Estimated by a model fitted to DFT

Formula & Theory & Remark & Work of separation [J/m²] \\
\hline
Fm-3m ScSe(100) on Pm-3m NiAl(110) & ML-predicted r2SCAN+rVV10 & - & 1.5 \\
trigonal PtSe₂(0001) deposited on face-centered cubic Pt(100) & ML-predicted r2SCAN+rVV10 & - & 1.8 \\
hexagonal Sr(10-11) deposited on TiSi₂(010) [Fddd] & ML-predicted r2SCAN+rVV10 & - & 1.9 \\
cubic Mo₃Ga(110) deposited on face-centered cubic Au(100) & ML-predicted r2SCAN+rVV10 & - & 3.6 \\
cubic PbSe(110) deposited on orthorhombic Zn₂SnO₄(100) [spinel (110)] & ML-predicted r2SCAN+rVV10 & - & 1.2 \\
tetragonal GeO₂(110) deposited on tetragonal SrHBr(001) & ML-predicted r2SCAN+rVV10 & - & 0.3 \\
NiAs-type RhTe(10-11) deposited on triclinic Bi₄O₇(100) & ML-predicted r2SCAN+rVV10 & this method failed a lab check: work of separation & 1.3 \\
hexagonal Re(10-10) deposited on trigonal Ti₆O(10-10) & ML-predicted r2SCAN+rVV10 & - & 5 \\
orthorhombic Pb₂OClF(010) deposited on cubic LiCl(100) & ML-predicted r2SCAN+rVV10 & - & 0.2 \\
tetragonal AgGaSe₂(101) deposited on cubic PbTiO₃(100) & ML-predicted r2SCAN+rVV10 & - & 0.4 \\
hexagonal Nb₂GaC(0001) deposited on tetragonal ZnCN₂(110) & ML-predicted r2SCAN+rVV10 & this method failed a lab check: work of separation & 1.9 \\
ζ-Fe2N-type V₂C(111) deposited on face-centered cubic Pt(111) & ML-predicted r2SCAN+rVV10 & - & 5.1 \\
Ce(001) deposited on LaAlO₃(11−20) & ML-predicted r2SCAN+rVV10 & this method failed a lab check: a work of adhesion's change between two substrates & 2.1 \\
P63/mmc V2AlC(0001) on Fm-3m PbSe(110) & ML-predicted r2SCAN+rVV10 & this method failed a lab check: work of separation & 2.5 \\
tetragonal CdSiAs₂(101) deposited on cubic InAs(110) & ML-predicted r2SCAN+rVV10 & - & 0.7 \\
cubic YbHg(110) deposited on cubic ZrRu(100) & ML-predicted r2SCAN+rVV10 & - & 3.1 \\
monoclinic MoTe₂(001) deposited on orthorhombic V₆Si₅(011) & ML-predicted r2SCAN+rVV10 & - & 1 \\
C2/c Ta2O5(100) on Pbcn MgNb2O6(100) & ML-predicted r2SCAN+rVV10 & - & 1.6 \\
cubic TiC(100) deposited on tetragonal LaOBr(001) & ML-predicted r2SCAN+rVV10 & this method failed a lab check: work of separation & 0.4 \\
Fm-3m PtSn2(111) on Pm-3m ScRh3(110) & ML-predicted r2SCAN+rVV10 & - & 3.2 \\
P6/mmm Li3N(11-20) on R-3m CaGa2As2(10-14) & ML-predicted r2SCAN+rVV10 & - & 1.4 \\
body-centered cubic Li(100) deposited on tetragonal BaS₃(001) & ML-predicted r2SCAN+rVV10 & this method failed a lab check: work of separation & 3.1 \\
Pm-3m FeNi3(111) on P-6m2 NbN(10-10) & ML-predicted r2SCAN+rVV10 & - & 3 \\
Pd(001) on IrO2(100) (rutile structure) & ML-predicted r2SCAN+rVV10 & this method has passed no lab check, and failed one on pairs that react & 2.5 \\